K2PdH2F8 in C2/m; ML-HSE06; estimated band gap Eg: 4.33 eV
AuTi4SiC2 in P-3m1, (10-12) surface plane; ML-r2SCAN; surface energy γ: 2.03 J m-2